{"formula": "Pd₃Ti₃Zn₂", "sg": "No. 156", "xc": "ML-r²SCAN", "Poisson ratio": 0.369}
{"formula": "As₄MnRh", "sg": "No. 10", "xc": "ML-r²SCAN", "Poisson ratio": 0.232}
{"formula": "SnTiZn₆", "sg": "No. 187", "xc": "ML-r²SCAN", "Poisson ratio": 0.355}
{"formula": "CaTi2MoO8", "sg": "P-3m1", "xc": "ML-r²SCAN", "Poisson ratio": 0.358}
{"formula": "MoNi₂Ta₃", "sg": "No. 42", "xc": "ML-r²SCAN", "Poisson ratio": 0.322}
{"formula": "Pd₂Zn₁₁", "sg": "No. 217", "xc": "ML-r²SCAN", "Poisson ratio": 0.284}
{"formula": "YScRh2Zn", "sg": "I-4m2", "xc": "ML-r²SCAN", "Poisson ratio": 0.394}
{"formula": "Ag₃STe₁₈V₈Y₄", "sg": "No. 10", "xc": "ML-r²SCAN+rVV10", "Poisson ratio": 0.287}